Compound  Space group  Method  Result
Al3AsTe3  Cm  ML-r2SCAN and r2SCAN+rVV10  clamped-ion dielectric permittivity ε(∞) 7.8
tetragonal Sn3Ga8Te17  No. 75  ML-r2SCAN meta-GGA  electronic dielectric permittivity εel (r2SCAN meta-GGA) 11
tetragonal Nb2CaCs2O7  No. 139  ML-r2SCAN and HSE06  clamped-ion dielectric permittivity ε(∞) 4.0
triclinic VMnSbO6  No. 2  ML-HSE06 hybrid DFT  clamped-ion dielectric permittivity ε(∞) 4.9
MgNiAs2O7  P21/c  ML-r2SCAN+U and HSE06  clamped-ion dielectric permittivity ε(∞) 3.1
rhombohedral AgAsO3  No. 148  ML-r2SCAN meta-GGA  electronic dielectric permittivity εel (r2SCAN meta-GGA) 4.4
monoclinic Fe2Zn4O7  No. 12  ML-HSE06 hybrid DFT  clamped-ion dielectric permittivity ε(∞) 4.3
monoclinic Ag6K6BrF23  No. 8  ML-r2SCAN meta-GGA  clamped-ion dielectric permittivity ε(∞) 2.7
monoclinic GaMg3GdB6O15  No. 4  ML-HSE06 hybrid DFT  clamped-ion dielectric permittivity ε(∞) 2.9
tetragonal Li3Te2Co3O12  No. 130  ML-PBEsol+U  clamped-ion dielectric permittivity ε(∞) 5.5
monoclinic CoBiB5O10  No. 14  ML-HSE06 hybrid DFT  clamped-ion dielectric permittivity ε(∞) 3.5
monoclinic SbTiO4  No. 12  ML-HSE06 hybrid DFT  clamped-ion dielectric permittivity ε(∞) 5.0
orthorhombic LaSrAsO  No. 26  ML-r2SCAN+rVV10 and HSE06  clamped-ion dielectric permittivity ε(∞) 6.5
orthorhombic Al6Ca5O14  No. 36  ML-HSE06 hybrid DFT  clamped-ion dielectric permittivity ε(∞) 2.7
monoclinic V3CaO8  No. 12  ML-r2SCAN meta-GGA  electronic dielectric permittivity εel (r2SCAN meta-GGA) 4.7
Sn3Sc2F12  P4/mbm  ML-r2SCAN meta-GGA  clamped-ion dielectric permittivity ε(∞) 3.0